Neither calculated nor measured, every value below is a machine-learned model's estimate of what the named method would find. Some random noise has been added.

For the niobium interstitial bound to a vacancy decorated with three Mg on adjacent substitutional sites in diamond cubic silicon (remark: all defects neutral), the ML-hybrid DFT (HSE06) interstitial-to-cluster binding energy is 1.8 eV.
According to ML-DFT (r2SCAN), the work of separation for the W (110)/TaN-terminated TaN (10-11) (tungsten carbide type) stack with 1.2e15 atoms/cm² of titanium between the layers (remark: not checked against measurements) equals about 4.0 J m⁻².
The table lists the ML-DFT (r2SCAN) segregation energy (energy change on moving the dopant from inside the semiconductor to its most stable interface site) for indium occupying one Si site where Mo8P5 meets Si (111) (remark: an idealized interface) as -1.6 eV.
The ML-hybrid DFT (HSE06) result for the interstitial trapping energy (energy before capture minus energy after, neutral charge states throughout) of the Ta_i defect trapped by a single BiV defect in diamond-cubic Ge (Fd-3m) is 3.1 eV.
Using ML-r2SCAN+rVV10, we find that the work of separation after relaxation for the Co (0001)/SiO2 (0001) (quartz type) boundary decorated with 4.9e14 atoms/cm² of chromium (remark: this method failed a lab check: a work of adhesion's change between two substrates) is 0.6 J m⁻².
[ML-r2SCAN+rVV10] The relaxed separation energy per unit area for the Be (0001)/B-terminated aluminium diboride-structured NbB2 (0001) junction incorporating an amount of boron equivalent to 1/4 ML (remark: this method has passed no lab check, and failed one on pairs that react) is 1.92 J m⁻².
Modelling chromium incorporated on the molybdenum sublattice complexed with arsenic incorporated on the molybdenum sublattice in 2H-MoS2 with ML-hybrid DFT (HSE06), one finds that the complex binding energy for neutral pair from neutral constituents (positive if bound) is 0.36 eV.
For a vacancy of Ga next to interstitial Pd in zinc-blende GaAs (F-43m), the E_b (positive means attraction) for neutral pair from neutral constituents expected from ML-hybrid DFT (HSE06) is 3.4 eV.
Modelling Ru (0001) deposited over an amount of hydrogen equivalent to 1/4 ML on TaN (001) (rock salt type) (remark: not checked against measurements) with ML-DFT (r2SCAN), one finds that the work of separation (relaxed, with the impurity staying on whichever surface gives the lower energy) is 2.7 J m⁻².
In this work, the bulk-to-interface segregation energy for the S_i defect at the interface of SiGe (001) with an overlayer of V5Si3 (relaxed from COD 1539602) (remark: an idealized interface) at the ML-DFT (r2SCAN) level is -3.2 eV.
The entry for Ti substituting for Zr next to a N interstitial defect (Ti$_{Zr}$–N$_{i}$) in ordered Hf$_{0.5}$Zr$_{0.5}$O$_{2}$ (Pc, ordered alloy) records the ML-hybrid DFT (HSE06) binding energy for neutral pair from neutral constituents (positive means attraction) as 1.2 eV.
Evaluating the Eb for neutral pair from neutral constituents (energy cost of separating the pair) for indium on the germanium site complexed with interstitial carbon in zinc-blende Si₀.₅Ge₀.₅ (F4̄3m, cubic, ordered alloy structure) with ML-hybrid DFT (HSE06) gives 1.0 eV.
